Surrogate-model predictions

compound	symmetry	system	theory	result
ZnSe	F-43m	Zr substituting Zn and migrating via a Zn vacancy carrying total charge 0, zinc-blende	ML-estimated r2SCAN	rate-limiting migration barrier 1.59 eV
TiO2	P42/mnm	interstitial nickel diffusion, rutile, charge +1	estimated r2SCAN	migration barrier 0.51 eV